Estimated by a model fitted to DFT

ML-HSE06 gives a complex of the O interstitial and the Be_i defect at nearest-neighbour separation in 4H-SiC a stabilization energy of the pair in Be_i(0) + O_i(0) → Be_i–O_i(0) of 2.09 eV.